Output of a DFT surrogate for possibly hypothetical materials:

* YSc2Pd4In (R-3m): ML-r2SCAN meta-GGA resistivity times mean free path along worst axis 16.5 ×10⁻¹⁶ Ω m²
* Hf2Ti3Ir (P63/mmc, no. 194): ML-r2SCAN meta-GGA resistivity times mean free path along worst axis 20.4 ×10⁻¹⁶ Ω m²
* Sc6NbRh5 (Immm, no. 71): ML-r2SCAN meta-GGA resistivity times mean free path along worst axis 21.1 ×10⁻¹⁶ Ω m²
* SrTiVZr2 (I-4m2, no. 119): ML-r2SCAN meta-GGA resistivity times mean free path along worst axis 34.3 ×10⁻¹⁶ Ω m²
* Zr4Ge8Ru2Pt3Rh3 (P-4m2, no. 115): ML-r2SCAN meta-GGA resistivity times mean free path along worst axis 46.1 ×10⁻¹⁶ Ω m²
* V11Cu (Immm): ML-r2SCAN meta-GGA resistivity times mean free path along worst axis 12.0 ×10⁻¹⁶ Ω m²
* Mo2Os7C (P-6m2): ML-r2SCAN meta-GGA resistivity times mean free path along worst axis 13.4 ×10⁻¹⁶ Ω m²
* Sr5La2Pd17 (P-3m1, no. 164): ML-r2SCAN meta-GGA resistivity times mean free path along worst axis 51 ×10⁻¹⁶ Ω m²